ML-r2SCAN+U predicts that clinopyroxene SrCoGe2O6 has an electron effective mass m* of 0.40 m_e.

ML-r2SCAN+rVV10 predicts that the Pb(001)/WSi2(101) interface (remark: this method failed a lab check) has a work of separation W_sep of 1.38 J m-2.

ML-r2SCAN+U gives Mg4NiO5(001) surface (P2/m) (from the bulk band edges) an E_vac − E_VBM of 5.15 eV.

ML-r2SCAN, quasi-harmonic to first order predicts that Ac6GaPd5Se9 (Immm) has a direction-averaged linear expansion coefficient αL(300 K) computed with the r2SCAN functional of 14.0 10⁻⁶/K.

ML-r2SCAN+U gives the (100) facet of GeO2 (germania) (P4_2/mnm) a surface energy of 1.23 J m-2.

ML-r2SCAN+rVV10 with HSE06 band edges predicts that the V(100)/h-BN monolayer contact (remark: this method failed a lab check) has a ΦBn of 1.99 eV.

ML-r2SCAN with HSE06 band edges gives S on N's site in Ra(SGeN)2 (C2/c) (remark: further charges may be stable) a trap level Et − Ev (+/0) of 2.39 eV.

ML-r2SCAN+rVV10 with HSE06 band edges gives monolayer MoS2 on ZrSiSe (remark: this method failed a lab check) a ΦBn of 0.81 eV.

ML-r²SCAN gives TlBiZr2Se6(10-11) surface (R-3) a surface energy of 0.26 J m-2.

ML-HSE06 gives C9H11TiO4S (P2_1) a predicted band gap Eg of 3.39 eV.

ML-r²SCAN gives a neutral vacant copper site (Va_Cu) in CuPtS (Cmcm) (Cu-rich) a formation enthalpy of 0.46 eV.

ML-r²SCAN predicts that CaIr2Ge2 (P4/nmm) (remark: without LO-TO splitting) has a highest Γ-point phonon frequency of 272 cm-1.